compound, space group, method, remark, estimated least direct gap [eV]
BeCN2, "I-42d, no. 122", ML-HSE06 hybrid DFT, -, 5.76
C8H12O2Mo, "P21, no. 4", ML-HSE06 hybrid DFT, -, 3.64
In4Pr2S3Te3, "Amm2, no. 38", ML-r²SCAN+rVV10, 4f levels left out, 0.81
Cl3LiPb3Se4Si, "P63, no. 173", ML-HSE06 hybrid DFT, -, 3.14
ZnSO4 (anhydrous zinc sulfate), "F-43m, no. 216", ML-HSE06 hybrid DFT, -, 6.60
calcium mercury telluride Ca2HgTe3, "Pnma, no. 62", ML-r²SCANh, -, 1.73
Al2BeMgO7Si, "R3, no. 146", ML-r2SCAN meta-GGA, -, 5.76
K2ZrO3 (potassium zirconate), "Cmc21, no. 36", ML-r2SCAN meta-GGA, -, 4.35